However they are worded, all statements below give machine-learned estimates of the named method's results, not calculations or measurements. Some random noise has been added.

Modelling interstitial Zn trapped by the AsV cluster in Si (silicon) (remark: all defects neutral) with estimated HSE06, one finds that the binding energy of the added interstitial is about 5.4 eV.
Our estimated HSE06 estimate of the pairing energy for neutral defects (> 0 is attractive) for the complex formed by a Hf interstitial defect and a P atom occupying an O lattice site (Hf_i–P_O) in beta-gallia (C2/m, No. 12) is about 1.5 eV.
The estimated HSE06 result for the binding energy (> 0 is attractive) for neutral defects of Zrᵢ–Ga(Si) in zinc-blende Si₀.₅Ge₀.₅ (an ordered alloy) is 1.7 eV.
Q: What is the estimated HSE06 binding energy E$_{b}$ for neutral pair from neutral constituents (energy released on pairing) for the (Bi$_{Hf}$ + Na$_{Hf}$) complex in m-HfO$_{2}$? A: 3.6 eV.
The estimated HSE06 value of the binding energy E_b for neutral pair from neutral constituents (positive means attraction) for a vacancy of O next to interstitial C in monoclinic HfO2 (P21/c) is about 4.0 eV.
If estimated HSE06 is used for the (Hf_Ge–Nb_i) defect complex in Ge (germanium), the resulting binding energy (neutral pair from neutral constituents, energy released on pairing) is 1.7 eV.
In estimated HSE06, the binding energy of the complex (isolated defects minus complex) for neutral pair from neutral constituents associated with the Br_Ge-Mo_i associate in α-Ge is 2.0 eV.
Method: estimated HSE06; property: pair binding energy (neutral defects, energy cost of separating the pair); structure: the H-Si pair (H_S–Si_S) in 2H-tungsten(IV) sulfide; value: 0.8 eV.
[estimated r2SCAN] The dopant segregation energy (positive if the dopant prefers the semiconductor interior to every interface site) for the PtGe2/Ge(111) heterointerface hosting Zn occupying one Ge site (remark: an idealized interface) is -0.88 eV.
For the Al(001)/SrVO3(110) stack with 1.2e15 Zr atoms per square centimetre between the layers (remark: not checked against measurements), the relaxed work of separation (impurity left on the energetically preferred surface) expected from estimated r2SCAN is 2.3 J m⁻².
Density functional theory with estimated r2SCAN+rVV10 puts the work of adhesion (energy per area to part the interface into relaxed surfaces, leaving the impurity where the energy is lower) for a layer of RuAl(110) on a substrate of YAlO3(100) with 7.9 atoms/nm² of S sandwiched between them (remark: this method failed a lab check: a work of adhesion's change between two substrates) at 0.5 J m⁻².
Our estimated r2SCAN estimate of the segregation energy (best interface site versus semiconductor bulk, negative values favour pile-up) for Nb at an interstitial site at the Si(110) face beneath a layer of CaGe (remark: an idealized interface) is -1.6 eV.
The predicted pair binding energy for neutral pair from neutral constituents (energy cost of separating the pair) for ruthenium at an interstitial site next to gold at an interstitial site in zincblende SiGe (ordered alloy), using estimated HSE06, is 0.58 eV.
Using estimated HSE06, we find that the total complex binding energy (summed formation energies of the neutral constituents minus that of the neutral cluster) for a single TeNV defect in diamond cubic Si (Fd-3m) is 5.43 eV.
The estimated r2SCAN impurity-modified work of separation for an interface holding a sheet density of 6.9e14 C atoms per cm² between Fe(110) and MoB(112) (remark: not checked against measurements) is about 3.9 J m⁻².
Applied to the NiAl(110)/Si-terminated Ti3SiC2(0001) stack with 0.56 ML of C between the layers (remark: not checked against measurements), estimated r2SCAN gives the relaxed separation energy per unit area as 1.19 J m⁻².
